Surrogate-model predictions

1. Mg3Sb2(0001) on a hexagonal MoS2(0001) substrate: ML-estimated r²SCAN+rVV10 work per unit area to separate the interface into two free surfaces 0.39 J/m2
2. Ag(111) on a CuGaO2(11-20) substrate: ML-estimated r²SCAN+rVV10 (remark: this method failed a lab check: work of separation) work per unit area to separate the interface into two free surfaces 1.24 J/m2
3. Im-3m Mo(100) on R-3m CaCN2(11-20): ML-estimated r²SCAN+rVV10 (remark: this method failed a lab check: work of separation) work per unit area to separate the interface into two free surfaces 1.55 J/m2
4. P6/mmm BaAg5(0001) on F-43m LiAlSi(110): ML-estimated r²SCAN+rVV10 (remark: this method failed a lab check: work of separation) work per unit area to separate the interface into two free surfaces 1.51 J/m2
5. P63/mmc PtSb(10-10) on P-3m1 MgAl2C2(10-11): ML-estimated r²SCAN+rVV10 (remark: this method failed a lab check: work of separation) work per unit area to separate the interface into two free surfaces 0.9 J/m2
6. NiS(11-20) on a CaTi2O4(021) substrate: ML-estimated r²SCAN+rVV10 work per unit area to separate the interface into two free surfaces 3.26 J/m2
7. Ni3Sn4(100) on a LiC(101) substrate: ML-estimated r²SCAN+rVV10 (remark: this method failed a lab check: work of separation) work per unit area to separate the interface into two free surfaces 1.45 J/m2
8. Cd(0001) on a LaGa2(0001) substrate: ML-estimated r²SCAN+rVV10 work per unit area to separate the interface into two free surfaces 1.75 J/m2
9. TiGe2(010) on an InF3(11-20) substrate: ML-estimated r²SCAN+rVV10 (remark: this method failed a lab check: work of separation) work per unit area to separate the interface into two free surfaces 1.32 J/m2
10. HfMo2(110) on a Ga2AsP(112) [zincblende (110)] substrate: ML-estimated r²SCAN+rVV10 (remark: this method failed a lab check: work of separation) work per unit area to separate the interface into two free surfaces 3.44 J/m2
11. TaN(10-11) [P-6m2] on a RuB2(110) substrate: ML-estimated r²SCAN+rVV10 work per unit area to separate the interface into two free surfaces 4.76 J/m2
12. YbIn(100) on a LaNbO4(110) substrate: ML-estimated r²SCAN+rVV10 (remark: this method failed a lab check: work of separation) work per unit area to separate the interface into two free surfaces 1.09 J/m2